Estimated by a model fitted to DFT

| compound | theory | remark | result |
|---|---|---|---|
| monoclinic Nb6C5(021)/fcc Ag(110) stack | ML-estimated r2SCAN+rVV10 | - | work of interfacial separation 2.26 J m-2 |
| P4/mmm K2PtCl4(001) on Fm-3m TmN(100) | ML-estimated r2SCAN+rVV10 | - | work of interfacial separation 0.31 J m-2 |
| Cmcm InI(001) on C2/c Y2SiO5(20-1) | ML-estimated r2SCAN+rVV10 | - | work of interfacial separation 0.85 J m-2 |
| rhombohedral RbDyS2(11-20)/orthorhombic GeSe(100) stack | ML-estimated r2SCAN+rVV10 | - | work of interfacial separation 0.56 J m-2 |
| L12 VRh3(100)/α-Pt2Si(112) stack | ML-estimated r2SCAN+rVV10 | - | work of interfacial separation 4.27 J m-2 |
| rhombohedral KNdTe2(10-14)/cubic Cu3TaSe4(110) stack | ML-estimated r2SCAN+rVV10 | - | work of interfacial separation 0.65 J m-2 |
| Fm-3m AcH2(111) on P6222 NbGe2(0001) | ML-estimated r2SCAN+rVV10 | - | work of interfacial separation 2.1 J m-2 |
| tetragonal CuAl2(110)/cubic Fe(110) stack | ML-estimated r2SCAN+rVV10 | - | work of interfacial separation 4.02 J m-2 |
| CrB-type NiB(110)/monoclinic Zn2V2O7(110) stack | ML-estimated r2SCAN+rVV10 | this method failed a lab check: work of separation | work of interfacial separation 1.42 J m-2 |
| tetragonal CuBSe2(110)/orthorhombic SrSi6N8(100) stack | ML-estimated r2SCAN+rVV10 | - | work of interfacial separation 0.68 J m-2 |
| C49 ZrSi2(010)/1T-PdTe2(0001) stack | ML-estimated r2SCAN+rVV10 | - | work of interfacial separation 2.42 J m-2 |
| bcc Cr(100)/cubic HfW2(110) stack | ML-estimated r2SCAN+rVV10 | - | work of interfacial separation 4.08 J m-2 |
| cubic Co2MnSi(110)/CsCl-type TlCl(100) stack | ML-estimated r2SCAN+rVV10 | this method failed a lab check: work of separation | work of interfacial separation 0.56 J m-2 |
| Fm-3m ErSb(100) on Fm-3m ThSe(100) | ML-estimated r2SCAN+rVV10 | - | work of interfacial separation 1.39 J m-2 |
| pyrite-type PdAs2(100)/cubic SrF2(110) stack | ML-estimated r2SCAN+rVV10 | this method failed a lab check: work of separation | work of interfacial separation 0.38 J m-2 |
| Cmcm YGe(010) on C2/m BaBiO3(10-1) | ML-estimated r2SCAN+rVV10 | this method failed a lab check: work of separation | work of interfacial separation 3.32 J m-2 |
| hexagonal Ta2GaC(0001)/orthorhombic Co2Si(101) stack | ML-estimated r2SCAN+rVV10 | - | work of interfacial separation 5.74 J m-2 |
| tetragonal Hf5Te4(100)/marcasite-type NiSb2(010) stack | ML-estimated r2SCAN+rVV10 | - | work of interfacial separation 1.22 J m-2 |
| cubic Li2Se(110)/orthorhombic Sr3Sn2O7(100) stack | ML-estimated r2SCAN+rVV10 | - | work of interfacial separation 0.76 J m-2 |
| α-Pa(101)/tetragonal TiAl(001) stack | ML-estimated r2SCAN+rVV10 | - | work of interfacial separation 3.59 J m-2 |
| rock-salt LiF(100)/orthorhombic PdSe2(001) stack | ML-estimated r2SCAN+rVV10 | - | work of interfacial separation 0.26 J m-2 |
| P-6m2 WC(10-11) on Pm-3m YMg(100) | ML-estimated r2SCAN+rVV10 | - | work of interfacial separation 3.73 J m-2 |
| antifluorite Rh2P(100)/tetragonal CoSn2(110) stack | ML-estimated r2SCAN+rVV10 | - | work of interfacial separation 3.32 J m-2 |
| cubic ThN(111)/cubic Pd3Sn(111) stack | ML-estimated r2SCAN+rVV10 | - | work of interfacial separation 3.63 J m-2 |
| hexagonal Hf(0001)/cubic ZrRh3(100) stack | ML-estimated r2SCAN+rVV10 | - | work of interfacial separation 6.1 J m-2 |
| SrVO3(110) with a Rh(001) overlayer | ML-estimated r2SCAN+rVV10 | this method has passed no lab check, and failed one on pairs that react | work of separation (WoS) 1.76 J m-2 |
| hexagonal Ru(0001)/tetragonal HfH2(112) stack | ML-estimated r2SCAN+rVV10 | - | work of interfacial separation 3.57 J m-2 |
| δ-Ni2Si(001)/fluorite-type NiSi2(111) stack | ML-estimated r2SCAN+rVV10 | - | work of interfacial separation 2.88 J m-2 |
| fcc Th(100)/α-CdP2(100) stack | ML-estimated r2SCAN+rVV10 | this method failed a lab check: work of separation | work of interfacial separation 1.67 J m-2 |
| tetragonal FePt(001)/olivine-type BeAl2O4(100) stack | ML-estimated r2SCAN+rVV10 | this method failed a lab check: work of separation | work of interfacial separation 2.18 J m-2 |
| tetragonal Ir3Si(001)/monoclinic HfZrO4(001) [ferroelectric hafnia (100)] stack | ML-estimated r2SCAN+rVV10 | this method failed a lab check: work of separation | work of interfacial separation 1.9 J m-2 |
| cubic ScB12(110)/pyrochlore Ca2Ta2O7(110) stack | ML-estimated r2SCAN+rVV10 | this method failed a lab check: work of separation | work of interfacial separation 1.7 J m-2 |